compound  symmetry  method  estimated bandgap energy [eV]
monoclinic K2Ti(SO4)2·6H2O  P2_1/c, monoclinic  ML-HSE06  4.76